Estimated by a model fitted to DFT

| Compound | Symmetry | System | Theory | Remark | Result |
|---|---|---|---|---|---|
| ZnO | - | F interstitial migration, q = +1 | surrogate r2SCAN meta-GGA | - | migration barrier 1.37 eV |
| zinc-blende Si<sub>0.5</sub>Ge<sub>0.5</sub> | F-43m | Se<sub>Ge</sub>–Bi<sub>Si</sub>, long-range-ordered alloy | ML-predicted HSE06 hybrid DFT | shallow levels aren't counted | E(0/+1) - E<sub>VBM</sub> 0.97 eV |
| monoclinic HfO<sub>2</sub> | - | La<sub>Hf</sub>–Ba<sub>Hf</sub> | surrogate HSE06 hybrid DFT | - | binding energy for (Ba<sub>Hf</sub>–La<sub>Hf</sub>)<sup>-1</sup> formed from Ba<sub>Hf</sub><sup>0</sup> + La<sub>Hf</sub><sup>-1</sup> (positive if bound) 0.5 eV |
| Al2O3 | C2/m | W migration by the vacancy mechanism, θ-phase, on Al's site, paired with a vacancy of Al, charge 0 | estimated r2SCAN meta-GGA | - | migration barrier 3.16 eV |
| alpha-quartz SiO<sub>2</sub> | P3<sub>2</sub>21 | vanadium interstitial defect neighboring substitutional Ge on the Si site | ML-predicted HSE06 hybrid DFT | shallow levels aren't counted | E<sub>CBM</sub> - E(+1/+2) 4.94 eV |
| wurtzite BeO | P6<sub>3</sub>mc | K<sub>Be</sub>–Ca<sub>Be</sub> | ML-HSE06 hybrid DFT | shallow levels aren't counted | E(0/+1) - E<sub>VBM</sub> 1.65 eV |
| monoclinic ZrO<sub>2</sub> | P2<sub>1</sub>/c | O<sub>i</sub>–Zn<sub>Zr</sub> | ML-HSE06 hybrid DFT | shallow levels aren't counted | E(-2/0) - E<sub>VBM</sub> 1.71 eV |
| MgO | Fm-3m | Co migration by the interstitial mechanism, rock-salt, charge -1 | ML-estimated HSE06 hybrid DFT | - | migration barrier 0.56 eV |
| h-BN | P63/mmc | Ni on B's site next to interstitial Cr | ML-estimated HSE06 hybrid DFT | - | binding energy for (Ni<sub>B</sub>–Cr<sub>i</sub>)<sup>-1</sup> formed from Ni<sub>B</sub><sup>-1</sup> + Cr<sub>i</sub><sup>0</sup> (positive if bound) 3.46 eV |
| 3C-SiC | F-43m | vanadium interstitial defect neighboring a Co interstitial defect | estimated HSE06 hybrid DFT | shallow levels aren't counted | E(+1/+2) - E<sub>VBM</sub> 1.32 eV |
| 2H-MoS2 | P63/mmc | Ca on Mo's site next to interstitial Cl | estimated HSE06 hybrid DFT | - | binding energy for (Ca<sub>Mo</sub>–Cl<sub>i</sub>)<sup>-1</sup> formed from Ca<sub>Mo</sub><sup>-2</sup> + Cl<sub>i</sub><sup>+1</sup> (positive if bound) 1.52 eV |
| β-Ga<sub>2</sub>O<sub>3</sub> | - | C<sub>O</sub>–As<sub>Ga</sub> | ML-predicted HSE06 hybrid DFT | shallow levels aren't counted | E(+2/+4) - E<sub>VBM</sub> 1.66 eV |
| ZnTe | - | As interstitial migration, q = +1 | ML-predicted r2SCAN meta-GGA | - | migration barrier 0.47 eV |
| wurtzite GaN | P63mc | interstitial C next to interstitial Na | estimated HSE06 hybrid DFT | - | binding energy for (C<sub>i</sub>–Na<sub>i</sub>)<sup>+3</sup> formed from C<sub>i</sub><sup>+2</sup> + Na<sub>i</sub><sup>+1</sup> (positive if bound) -0.66 eV |
| quartz-type GeO<sub>2</sub> | - | Va<sub>O</sub>–Fe<sub>Ge</sub> | ML-predicted HSE06 hybrid DFT | - | binding energy for Fermi level at the host's own trapped hole's level (positive if bound) -0.34 eV |
| Y2O3 | Ia-3 | N migration by the interstitial mechanism, bixbyite, charge +1 | estimated r2SCAN meta-GGA | - | migration barrier 1.8 eV |